Q: What does ML-r2SCAN give for a dilute Te solute in Ir in Fm-3m?
A: The heat of solution from its element is 2.58 eV.

Q: What does ML-r²SCAN+rVV10 give for Ga2TeSe4 in I4/m (at a temperature of 300 K)?
A: The isotopically pure lattice thermal conductivity is 4.7 W/(m K).

Task: estimate the ML-r2SCAN result for Ta5B6 on Si(111).
Answer: interface energy 1.64 J/m²

Task: estimate the ML-r2SCAN result for OsTe2 in Pnnm (remark: without LO-TO splitting).
Answer: highest zone-center phonon frequency 229 cm-1

Q: What does ML-r²SCAN+rVV10 give for C7H12B2O6 in P2_1?
A: The estimated band gap is 5.15 eV.

Q: What does ML-r²SCAN+rVV10 with HSE06 band edges give for WS2(0001) with a V2O5(001) overlayer?
A: The valence offset (film less substrate) is -2.49 eV.

Q: What does ML-r²SCAN+rVV10 give for S28H20Br4O10 in P-1?
A: The hole mass is 7.5 m_e.

Task: estimate the ML model of a dielectric-dependent hybrid+SOC result for a KNbO3/Y0.5La0.5ScO3 heterostructure on a (001) PbSnO3 substrate (remark: this method failed a lab check).
Answer: hole barrier from the first layer into the second 0.35 eV